{"compound": "RuW", "space_group": "Fd-3m", "system": "Ru migration by the vacancy mechanism, path: the easiest", "method": "ML-r2SCAN on a learned potential's paths", "migration barrier [eV]": 1.48}
{"compound": "amorphous In–Ge–Se (22 at.% In, 22 at.% Ge and 56 at.% Se)", "method": "ML-r2SCAN+rVV10", "remark": "a learned potential made the glass", "formation energy per atom (E_form) [eV per atom]": -0.37}
{"compound": "Ca4LaO(CsO3)3", "space_group": "Cm", "system": "point defect V_O, optimal growth conditions for forming the defect", "method": "ML-r2SCAN with HSE06 band edges", "remark": "further charges may be stable", "defect formation energy at mid-gap [eV]": 0.34}
{"compound": "CuMgO2", "space_group": "C2/m", "system": "(100)-oriented surface, from the bulk band edges", "method": "ML-r2SCAN+U", "VBM depth below vacuum [eV]": 5.02}
{"compound": "Ni3La2GeO8", "space_group": "R3m", "method": "ML-r2SCAN+U", "formation enthalpy [eV per atom]": -2.30}
{"compound": "As2SeS2", "space_group": "P21/c", "system": "N on Se's site", "method": "ML-hybrid DFT (HSE06)", "remark": "further charges may be stable", "(+1/0) level relative to the valence band maximum [eV]": 0.23}
{"compound": "BaSrSn2Bi", "space_group": "Imm2", "method": "ML-r2SCAN+rVV10", "bare plasma frequency ωpl [eV]": 2.74}
{"compound": "C24H20BRb (rubidium tetraphenylborate)", "space_group": "I-42m", "method": "ML-r2SCAN+rVV10", "conduction-band effective mass [m0]": 3.4}
{"compound": "amorphous Te–S (85 at.% Te and 15 at.% S)", "method": "ML-r2SCAN+rVV10", "remark": "a learned potential made the glass", "formation energy per atom (E_form) [eV per atom]": 0.13}
{"compound": "CuMg2Se6", "space_group": "P2_1/c", "method": "ML-r2SCAN+rVV10", "bare plasma frequency ωpl [eV]": 1.90}
{"compound": "MoSi2-type TaNi2(001)/cubic KZnF3(110) interface, fit 2", "method": "ML-r2SCAN+rVV10 with HSE06 band edges", "remark": "this method failed a lab check", "n-type SBH [eV]": 2.18}
{"compound": "MnGeI2O8", "space_group": "P2_1", "system": "point defect Na_Mn", "method": "an ML model of the study of a defect (r2SCAN, against HSE06's band edges)", "remark": "further charges may be stable", "defect formation energy at mid-gap under the most favorable growth conditions [eV]": 0.35}